{"compound": "Zn dissolved in Ni at 600 K", "method": "ML-r²SCAN", "ΔG_seg (bulk → GB) [eV]": -0.17}
{"compound": "SrCaGeO4", "space_group": "P21/c", "system": "(10-2)-oriented surface", "method": "ML-r²SCAN", "VBM depth below vacuum [eV]": 5.20}
{"compound": "2L-NpTe2Br2", "method": "ML-r2SCAN+rVV10", "remark": "this method failed a lab check", "interlayer separation energy [J/m^2]": 0.244}
{"compound": "Zn5Cd5Sb2Pd10", "space_group": "Pm", "method": "ML-r²SCAN", "compression modulus [GPa]": 121}
{"compound": "Mn7Zn15Ag", "space_group": "P-3m1", "method": "ML-r2SCAN, quasi-harmonic to first order", "average linear CTE at room temperature (r2SCAN) [×10⁻⁶ K⁻¹]": 20.0}
{"compound": "amorphous GeAsTeSe (atomic ratio Ge:As:Te:Se = 31:23:38:8)", "method": "an ML model of a learned potential", "mass per unit volume [g/cm³]": 5.04}
{"compound": "BiNbO4", "space_group": "P-1", "system": "Cl on O's site", "method": "ML-HSE06", "remark": "further charges may be stable", "(+1/0) level relative to the valence band maximum [eV]": 3.19}
{"compound": "TiMnP", "space_group": "P-62m", "method": "ML-r²SCAN", "intraband plasma frequency [eV]": 2.24}
{"compound": "GdNdO3", "space_group": "Pnma", "method": "ML-r2SCAN+U and HSE06", "high-frequency relative permittivity": 4.10}
{"compound": "CdPb on amorphous HfO2 with 4.5 O/nm² between them", "method": "ML-r²SCAN", "remark": "a learned potential made the glass; this method failed a lab check", "Φ_m,eff [eV]": 4.73}
{"compound": "Ra3(BO3)P", "space_group": "P63/mmc", "system": "Mg_B", "method": "ML-DD-RSH-CAM", "remark": "further charges may be stable", "(+1/0) level relative to the valence band maximum [eV]": 0.27}
{"compound": "TlBSe3", "space_group": "Cc", "system": "neutral Tl vacancy, Tl-rich", "method": "ML-r²SCAN", "formation energy E_f [eV]": 1.28}
{"compound": "amorphous Mo68Ni18Nb14", "method": "ML-r²SCAN", "remark": "a learned potential made the glass", "formation energy per atom (E_form) [eV/atom]": 0.22}
{"compound": "AgBiSe2", "space_group": "C2", "method": "ML-r2SCAN+rVV10", "G-modulus [GPa]": 14.3}
{"compound": "amorphous Ta3CoB", "method": "ML-r²SCAN", "remark": "a learned potential made the glass", "density (d) [g/cm³]": 14.46}
{"compound": "trinickel diselenide (10-11) (R32)/calcium fluoride (111) (Fm-3m) contact, coincidence cell 3", "method": "ML-r2SCAN+rVV10 with HSE06 band edges", "remark": "this method failed a lab check", "electron barrier height [eV]": 3.87}
{"compound": "YTe", "space_group": "Pmma", "method": "ML-r2SCAN+rVV10", "formation energy [eV/atom]": -1.53}
{"compound": "Ta dissolved in Al at 900 K", "method": "ML-r²SCAN", "ΔG_seg (bulk → GB) [eV]": -0.30}
{"compound": "Cr4Co8Cu2Ge3Te27", "space_group": "P21/c", "method": "ML-r²SCAN", "intrinsic resistivity at 300 K [uOhm cm]": 122}
{"compound": "indium(101) in contact with barium sulfate (001)", "method": "ML-r2SCAN+rVV10", "remark": "this method failed a lab check", "work of separation (WoS) [J/m^2]": 0.31}
{"compound": "Na2NiFeF7", "space_group": "Imma", "system": "(110)-oriented surface", "method": "ML-r²SCAN", "VBM depth below vacuum [eV]": 6.10}
{"compound": "ZnSbO2Cl", "space_group": "P21/m", "method": "ML-r²SCAN", "r2SCAN high-frequency relative permittivity": 4.29}
{"compound": "iridium(111)/MoSSe monolayer (Se side down) contact", "method": "ML-r2SCAN+rVV10 with HSE06 band edges", "remark": "this method failed a lab check", "electron barrier height [eV]": 1.02}
{"compound": "ruthenium(11-20)/antimony telluride monolayer contact", "method": "ML-r2SCAN+rVV10 with HSE06 band edges", "remark": "this method failed a lab check", "electron barrier height [eV]": -0.09}
{"compound": "Y4MnS7", "space_group": "Cm", "system": "Y_S, in the growth that favours it most", "method": "ML-r2SCAN+rVV10 with HSE06 band edges", "remark": "further charges may be stable", "ΔH_f (E_F = E_VBM + E_g/2) [eV]": 2.78}
{"compound": "film of SrCuAs(0001) (P63/mmc) on calcium carbonate (10-14) (R-3c), coincidence cell 2", "method": "ML-r2SCAN+rVV10", "remark": "this method failed a lab check", "work of interfacial separation [J/m^2]": 0.64}
{"compound": "amorphous Si–B–Li–O (22.5 at.% Si, 11.6 at.% B, 2.2 at.% Li and 63.6 at.% O)", "method": "ML-r2SCAN+rVV10", "remark": "a learned potential made the glass", "modulus of elasticity [GPa]": 49.6}
{"compound": "Fm-3m RbF(100) on R-3m RbSmSe2(0001)", "method": "ML-r2SCAN+rVV10 with HSE06 band edges", "remark": "4f levels left out", "valence band step from RbSmSe2 to RbF [eV]": -4.26}
{"compound": "C2/m BiS2(10-1) on R3m BaTiO3(11-20)", "method": "ML-r2SCAN+rVV10 with HSE06 band edges", "valence band step from BaTiO3 to BiS2 [eV]": 2.00}
{"compound": "YCoP", "space_group": "I41md", "method": "ML-r²SCAN", "compression modulus [GPa]": 125}
{"compound": "amorphous Hf38In8Se54", "method": "ML-r2SCAN+rVV10", "remark": "a learned potential made the glass", "formation energy per atom (E_form) [eV/atom]": -1.22}
{"compound": "amorphous Bi68La22Si10 oxide", "method": "ML-r2SCAN+rVV10", "remark": "a learned potential made the glass", "density (d) [g/cm³]": 7.41}